Estimates, from a fitted model

# ML-estimated thermal conductivity [W/(cm K)]; ML-estimated θ_D [K]; ML-estimated volume per atom [Å³ per atom]
CrO₂Tl is 0.0463, 320, 13.27
Sc₀.₉₇Yb₀.₀₃BO₃ is 0.191, 695, 10.14
ZnPdO3 is 0.070, 416, 10.48
MgSm2Te4 is 0.0124, 180, 33.9
LiY₀.₉₅Er₀.₀₅F₄ is 0.051, 424, 11.94
As₀.₂P₀.₈ is 0.110, 290, 20.0
Al₀.₆₉CuSn₁.₃₁S₄ is 0.0138, 306, 19.59
NdPS2O is 0.0161, 277, 20.2
PS₃Tl₃ is 0.00451, 121, 26.1
GaCu is 0.69, 344, 14.09
LuO₃Sc is 0.0333, 492, 12.04
CaP₂Sb is 0.0223, 279, 23.4
Cr₂Se is 0.0377, 290, 15.17
Ca₄GdLu₃O₁₀ is 0.0164, 419, 14.11
ZnGe0.75Sn0.25P2 is 0.138, 409, 20.7
DyYbO3 is 0.0357, 399, 13.61